These calculated values have been blurred a little, so none is exact

At the approximate HSE06 level, a N interstitial in monoclinic HfO2 (P21/c) (remark: N_i can rearrange into a lower defect) shows a transition level above valence band (+3/+2) of 0.85 eV.
At the approximate HSE06 level, a C_N substitution next to Ge on the Si site in beta-Si3N4 (P63/m) shows a ε(+1/0) referenced to the valence band edge of 0.62 eV.
At the approximate HSE06 level, Ga vacancy in zinc-blende GaP (F-43m) (remark: v_Ga can rearrange into a lower defect) shows a thermodynamic 0/-1 level above the valence band of 0.73 eV.
According to approximate HSE06, substitutional F on the O site with F substituting for O as its nearest neighbour in hafnon, HfSiO4 (remark: the host may rearrange around F_O–F_O(-2); some electrons of F_O–F_O(-4) may be the host's own) has a -2/-4 level, VBM-referenced of 6.84 eV.